Properties predicted by machine learning for possibly hypothetical materials.

Crystal; Space group; Case; Functional; Surface energy per unit area [J/m²]
CaZnS2; P3m1; (10-12) surface; ML-r2SCAN+rVV10; 0.62
BaAl2Pd; #63; (100) surface; ML-r2SCAN; 1.00